# ML estimates for known or invented materials (not simulated directly)

TaV3O10 (P-4m2), (001) surface, from the bulk band edges / ML-HSE06 / ionization energy 8.4 eV
AlSb0.625As0.375/In0.1875Al0.8125P0.25Sb0.75 heterojunction, coherently strained to (001)-oriented InP / ML-HSE06 with spin–orbit coupling (remark: this method failed a lab check) / hole barrier from the first layer into the second -0.2 eV
P-3m1 TiSe2(0001) on P-3m1 MgBr2(0001) / ML-r2SCAN+rVV10 with HSE06 band edges (remark: this method failed a lab check) / electron barrier 3.0 eV
Bi2MnSnS6 (P21) / ML-r2SCAN+rVV10 / energy of formation -0.6 eV/atom
amorphous SiO2/HfO2 with a mixed-oxide dipole layer (75% Rb, 25% Nb) / ML-r²SCAN (remark: a learned potential made the glass; this method failed a lab check; the HfO2 is largely crystalline) / threshold shift -1.65 V
Ni(001) on a BaF2(111) (fluorite structure) substrate / ML-r2SCAN+rVV10 with HSE06 band edges / electron barrier 3.2 eV
Al4RhIrLa2 (Amm2) / ML-r²SCAN / bulk modulus 84 GPa
Ni alloyed with I (T = 700 K) / ML-r²SCAN / free energy of segregation to grain boundaries -1.3 eV